Predictions of a model fitted to DFT for materials that may not exist (not simulated directly):

With ML-r²SCAN, we obtain for Cu14Ni2Pd3Au12 intermetallic (Cm) an elastic constant C13 of 139 GPa.